# Surrogate-model predictions for real and hypothetical materials

(2 1 0)-oriented La2SnO5 surface (space group #62), from the bulk band edges by ML-HSE06 → ionization potential (IP) 6.8 eV
MgF2 (110) grown on Li2Te (110) by ML-r2SCAN+rVV10 with HSE06 band edges → valence band lineup (film measured from the substrate) -5.9 eV
Ca3UN4 (space group #139), U and Ca on each other's sites, charge: 0 by ML-r²SCAN → formation energy of a close antisite pair 2.0 eV
Sc2GaAlS4 (space group #82) by ML-HSE06 → predicted VBM–CBM gap 1.1 eV
Mg2MnTe3 (space group Pbca), (001) surface by ML-r2SCAN+rVV10 → surface formation energy 0.4 J/m^2
Cs3NiO3 (space group #61) by ML-r2SCAN+U → E_f -1.3 eV per atom
(1 1 -1)-oriented CsSnS3 surface (space group #2) by ML-r²SCAN → surface formation energy 0.2 J/m^2
a-(ZrO2)0.698(TiO2)0.26(Sc2O3)0.042 by ML-r2SCAN with HSE06's shift (remark: a learned potential made the glass; this method failed a lab check) → predicted Tauc optical gap 4.4 eV
Cs2IrSeO4 (space group #63) by ML-PBE0 → predicted VBM–CBM gap 2.8 eV
rhombohedral MoB2-structured MoB2 (10−14) with a Cu (001) overlayer by ML-r2SCAN+rVV10 (remark: this method failed a lab check) → interfacial cleavage energy 3.3 J/m^2
amorphous SiO2/HfO2 with a mixed-oxide dipole layer (50% B, 50% U) by ML-r²SCAN (remark: a learned potential made the glass; this method failed a lab check; the HfO2 is largely crystalline) → Vt shift -0.28 V
Sb in Co at 600 K by ML-r²SCAN → grain boundary segregation free energy -0.7 eV
Na14Be2ZnSe10 (space group P-1) by ML-r2SCAN+rVV10 (remark: without LO-TO splitting) → maximum zone-center phonon frequency (no LO-TO splitting) 534 cm⁻¹
Mg3CuGe3 (space group #12) by ML-r²SCAN → incompressibility 70 GPa
C4H6FS6Er (space group #12) by ML-HSE06 → high-frequency dielectric constant 3.5
IrRu electrode on a-ZrO2 by ML-r²SCAN (remark: a learned potential made the glass) → unrelaxed W_sep 2.2 J/m^2